Estimates, from a fitted model

ML-estimated elastic constant c11 [GPa]
Sn(WO4)2, 130
O8Ga7, 140
TlGa0.5Al0.5Se2, 45
KEu3F10, 110
VAlCu2 [#225], 170
InAs4Sb3, 79
CsPdBr3, 19
Y3Ge2P3O16, 250
As0.98N0.02O, 41
Y0.82Er0.18Fe2, 140
SmO6, 57
Li2GePb3O8, 130
Y3Ni4B4O3, 300
calcium bromide chloride [#129], 51
Cu0.95Au0.05, 180
Ta0.73Hf0.27, 220
Pb3S4, 43
Fe3O11Ti2Zn3, 260
LiYBr4, 35
VGaO4 [#152], 63
FeMoO2, 260
Er0.99Tb0.01 [#194], 80
PbMg0.2Nb0.8O3, 150
Ca2.97Mg0.03Fe1.96Al0.04Si3O12, 280